Estimates for ideal, clean interfaces

{"compound": "cubic Ir3Ge7(110) grown on hexagonal TaS2(0001)", "method": "ML-predicted r2SCAN+rVV10", "interfacial work of separation [J/m^2]": 1.1}
{"compound": "R-3m Ca2AsI(0001) on R-3 MnTiO3(0001)", "method": "ML-predicted r2SCAN+rVV10", "interfacial work of separation [J/m^2]": 0.3}
{"compound": "P-3m1 ZrSe2(0001) on P43212 Cu2S(102)", "method": "ML-predicted r2SCAN+rVV10", "interfacial work of separation [J/m^2]": 0.6}
{"compound": "tetragonal Cu2ZnSiTe4(110) grown on tetragonal CuGaTe2(110)", "method": "ML-predicted r2SCAN+rVV10", "interfacial work of separation [J/m^2]": 0.7}